Surrogate-model predictions

We ran ML-HSE06 on a Co interstitial defect neighboring a Co-for-C substitution in 3C-silicon carbide (space group F4̄3m) and found that its association energy (E_F at the CBM, positive if bound) is 1.29 eV. When a K interstitial defect neighboring a Ti-for-Hf substitution in monoclinic hafnium oxide is calculated with ML-HSE06, the association energy ((Ti(Hf)–Kᵢ)⁺² formed from Ti(Hf)⁺¹ + Kᵢ⁺¹, positive if bound) is 0.36 eV. We ran ML-HSE06 on a Ge-for-Al substitution neighboring a Cd-for-Al substitution in theta-alumina and found that its association energy ((Cd(Al)–Ge(Al))⁺¹ formed from Cd(Al)⁰ + Ge(Al)⁺¹, positive if bound) is 0.11 eV.